Output of a DFT surrogate for possibly hypothetical materials

crystal & symmetry & system & theory & energy of formation [eV] \\
\hline
orthorhombic Sc7Al(AsO4)8 & No. 44 & neutral O monovacancy (V_O), O-rich & ML-r2SCAN & 1.91 \\
monoclinic Ni4GeBi3 & No. 11 & neutral Ni monovacancy (V_Ni), Ni-rich & ML-r2SCAN & 0.23 \\
orthorhombic YFe2AsN & No. 63 & neutral N monovacancy (V_N), N-rich & ML-r2SCAN & 2.78 \\
orthorhombic BaCaRhGa3 & No. 51 & neutral Ba monovacancy (V_Ba), Ba-rich & ML-r2SCAN & 2.57 \\
trigonal SrTiV2O8 & No. 164 & neutral Ti monovacancy (v_Ti), Ti-rich & ML-r2SCAN & 14.65 \\
monoclinic Sc2Rh3O8 & No. 12 & neutral Sc monovacancy (V_Sc), Sc-rich & ML-r2SCAN & 9.98 \\
rhombohedral Ba3Mg2O8 & No. 166 & neutral O monovacancy (V_O), O-rich & ML-r2SCAN+U & 0.32 \\
monoclinic Bi5SbTeSe8 & No. 6 & neutral Se monovacancy (V_Se), Se-rich & ML-r2SCAN+rVV10 & 1.73 \\